Machine-learning estimates, not calculations

crystal & symmetry & case & theory & remark & transition level ε(1+/3+) measured from the VBM [eV] \\
\hline
rutile SnO₂ & P4₂/mnm & As(Sn)-V(O) complex & estimated DFT-HSE06 & shallow levels aren't counted & 1.63 \\